Estimates, from a fitted model

# ML-estimated θ_D [K]; ML-estimated Young's modulus [gigapascals]; ML-estimated melting point [K]; ML-estimated bulk modulus [GPa]; ML-estimated volume per atom [Å³ per atom]
Ti3Al0.18Ga0.82 = 440 148 1710 112 16.60
Li2.3Na0.7BiS3 = 250 44.7 1005 31.9 20.4
Ba3Zn2P4 = 280 77 1527 48.7 26.1
Cr2CdTe4 = 190 56 1277 59 27.4
NbO2Pt2 = 270 185 1645 235 12.99
Sr2S3(PO)2 = 260 49.4 1076 34.5 21.3
SbAu2 = 170 70 878 105 20.0
CuIr2Te3.8S0.2 = 160 65 1235 82 22.9
Ce2.82La0.18Bi4Pt3 = 200 94 1570 91 25.5
Mo1.5Re3.5Si3 = 340 321 2221 270 13.95
TaFeTe5 = 170 48.5 1142 34.1 26.4
TbFe2Si2 = 420 188 1802 128 15.35
Na0.88Nb3N2.17O1.83 = 460 287 2155 201 11.60
Na1.76Al0.98Si0.24Ga0.014 = 310 31.4 748 24.5 26.2
ScSi2Ni = 540 191 1607 131 14.61
CuIr2Te3.95S0.05 = 160 67 1233 83 23.1
B2GdOs3 = 350 302 2572 250 13.47
CaSn2As2 = 250 76 1198 48.9 25.8
Pd2SnHg = 170 73 1159 120 17.22
LaGe2Cu = 320 110 1365 90 20.1
In2MnGa3 = 280 106 741 63 20.5
YbCr6N4 (No. 187) = 550 303 2031 219 10.43
Ga1.16Re3Ge5.84 = 420 270 1535 178 15.31
CoCl3 = 230 35.1 515 23.1 21.5
LaRe2Al2 = 260 146 1900 130 19.04
SmRhSe3 (No. 107) = 250 102 1562 92 21.0
SrMg4Cr6Cu2 = 350 94 1133 67 17.73
TiB1.9503Si0.0197 = 1200 572 3448 250 8.60
NdTi7TeP5 = 450 193 2138 125 16.71
Zr3Al13Cu4 = 520 183 1414 108 16.13
BaOs2 = 150 89 1732 111 21.6
CaNiPb = 210 67 1160 61 21.9